spinel cobalt manganite was studied in ML-r²SCAN+U, with HSE06's ε∞, where its ε$_{s}$ equals 11.2.
orthorhombic LiYHfWN$_{4}$ (Pna2$_{1}$) was studied in ML-r2SCAN, where its ε$_{s}$ equals 27.1.
Within ML-r2SCAN, monoclinic SrTi(PO$_{4}$)$_{2}$ (C2/c) is found to have an ε$_{s}$ of 12.3.
monoclinic Hg$_{4}$CdAs$_{2}$Br$_{4}$ (P2$_{1}$) was studied in ML-r²SCAN+rVV10, where its ε$_{s}$ equals 13.1.